According to ML-r2SCAN+rVV10, bilayer NaI(Hg$_{2}$O)$_{2}$ (remark: this method failed a lab check) has a work of separation of 0.38 J/m².
At the ML-GGA-PBEsol level, gadolinium orthogallate in No. 62 shows a static dielectric constant of 21.